Estimates, from a fitted model

For each compound: ML-estimated elastic constant c12 [gigapascals]; ML-estimated volume per atom [Å³]
EuBr3 13, 30.1
PbMg0.76Nb0.24O3 80, 12.78
S2PtO8 27, 12.97
Ge0.65Pb0.35 31, 27.9
TbGd3Ti4O14 120, 11.99
Ta0.08Al0.792Ni3.04Si0.088 (Pm-3m) 150, 11.38
DyBiFe2 62, 19.18
Eu3InSbF15 31, 14.46